Calculated results with some random noise added

4H-carborundum, Ge(Si)-F(C) associate
functional: approximate HSE06
(+3/+1) charge transition level below the CBM: 2.18 eV

o-hafnium(IV) oxide (Pca2₁, #29), Y(Hf)-Mg(Hf) associate
functional: approximate HSE06
remark: the host may rearrange around Mg_Hf(0)
pair binding energy for (Mg(Hf)–Y(Hf))′ formed from Mg(Hf)× + Y(Hf)′ (isolated defects minus complex): 0.33 eV

2H-MoS2 (P63/mmc), Ti on Mo's site next to a vacancy of S
functional: approximate HSE06
pair binding energy for (Ti(Mo)–V(S))′ formed from Ti(Mo)′ + V(S)× (isolated defects minus complex): 0.71 eV

germanium (Ge) (Fd3̄m, #227), interstitial antimony (Sbᵢ) diffusion, diamond-cubic, charge state +1
functional: approximate r2SCAN
3D migration barrier: 0.87 eV

wurtzite gallium mononitride (P6₃mc, #186), Mg(Ga)-F(N) associate
functional: approximate HSE06
pair binding energy for neutral defects (isolated defects minus complex): 2.79 eV

alpha-quartz silicon(IV) oxide, Ge(Si)-B(Si) associate
functional: approximate HSE06
pair binding energy for Fermi energy at the valence band edge (isolated defects minus complex): 0.05 eV

MgO (Fm-3m), vacancy of O next to a vacancy of O
functional: approximate HSE06
pair binding energy for (V(O)–V(O))•• formed from V(O)• + V(O)• (isolated defects minus complex): -0.44 eV

disilicon dinitride oxide (Si₂N₂O) (Cmc2₁, #36), O(N)-F(O) associate
functional: approximate HSE06
remark: the host may rearrange around F_O(0)
pair binding energy for neutral defects (isolated defects minus complex): 3.57 eV

carbon (C) (Fd3̄m, #227), S(C)-S(C) associate
functional: approximate HSE06
pair binding energy for (S(C)–S(C))′′ formed from S(C)′ + S(C)′ (isolated defects minus complex): 3.03 eV

wurtzite aluminium nitride (P6₃mc, #186), Mg(Al)-Mg(Al) associate
functional: approximate HSE06
pair binding energy for Fermi energy at the conduction band edge (isolated defects minus complex): -0.85 eV

indium gallium zinc oxide (InGaZnO₄) (P2/m, #10), N(O)-Al(Ga) associate, an ordered alloy
functional: approximate HSE06
remark: the host may rearrange around N_O(+2)
pair binding energy for (Al(Ga)–N(O))•• formed from Al(Ga)× + N(O)•• (isolated defects minus complex): 0.21 eV

nickel disilicide (NiSi₂) (Fm3̄m, #225), nickel-vacancy-assisted migration of nickel-site aluminum, fluorite-type
functional: approximate r2SCAN
remark: In r2SCAN the search met a form with two or more host atoms on other elements' sites, 3.2 eV under the path's top
3D migration barrier: 3.24 eV

alpha-aluminum(III) oxide, Zr(Al)-Ge(Al) associate
functional: approximate HSE06
remark: some electrons of Ge_Al–Zr_Al(-3) may be the host's own; some electrons of Ge_Al–Zr_Al(-4) may be the host's own; Ge_Al–Zr_Al(-4) may not be converged; the host may rearrange around Ge_Al–Zr_Al(-4)
(-3/-4) charge transition level above the VBM: 8.04 eV

zinc-blende GaP (F-43m), Si on Ga's site next to Si on Ga's site
functional: approximate HSE06
(+2/+1) charge transition level above the VBM: 1.9 eV

hexagonal La2O3 (P-3m1), N on O's site next to a vacancy of O
functional: approximate HSE06
remark: a level of N_O–v_O may be missing
pair binding energy for (N(O)–V(O))× formed from N(O)′ + V(O)• (isolated defects minus complex): 0.14 eV

bixbyite diindium trioxide (Ia3̄, #206), C(O) defect
functional: approximate HSE06
remark: C_O(+6) may not be converged; the host may rearrange around C_O(+4)
(+6/+4) charge transition level above the VBM: 1.16 eV

diamond cubic elemental silicon, Ga(Si)-Au(Si) associate
functional: approximate HSE06
remark: at or just beyond a band edge in HSE06
(+2/+1) charge transition level above the VBM: -0.11 eV

ordered Hf₀.₅Zr₀.₅O₂ (Pc, #7), interstitial phosphorus (Pᵢ) diffusion, ordered ferroelectric, charge state -1
functional: approximate HSE06
migration energy along [0 0 1]: 0.16 eV

CaF2 (Fm-3m), Al migration by the interstitial mechanism, fluorite-type, charge +1
functional: approximate r2SCAN
3D migration barrier: 1.27 eV

cubic yttrium sesquioxide (Ia3̄, #206), Oᵢ-Oᵢ associate
functional: approximate HSE06
pair binding energy for (Oᵢ–Oᵢ)′′ formed from Oᵢ′′ + Oᵢ× (isolated defects minus complex): 0.25 eV

trisilicon tetranitride (Si₃N₄) (P6₃/m, #176), interstitial palladium (Pdᵢ) diffusion, β-phase, charge state 0
functional: approximate HSE06
migration energy along [0 0 1]: 0.72 eV

beta-Ga2O3 (C2/m), Li on Ga's site next to Zn on Ga's site
functional: approximate HSE06
(0/-1) charge transition level below the CBM: 3.01 eV

h-boron nitride, C(B)-Be(B) associate
functional: approximate HSE06
pair binding energy for neutral defects (isolated defects minus complex): 4.64 eV

cubic Sc2O3 (Ia-3), Si on Sc's site next to Si on Sc's site
functional: approximate HSE06
remark: the host may rearrange around Si_Sc–Si_Sc(+4)
pair binding energy for Fermi level at the host's own trapped hole's level (isolated defects minus complex): 0.96 eV

monoclinic ZrO2 (P21/c), Hf on Zr's site next to Si on Zr's site
functional: approximate HSE06
pair binding energy for (Hf(Zr)–Si(Zr))× formed from Hf(Zr)× + Si(Zr)× (isolated defects minus complex): -0.65 eV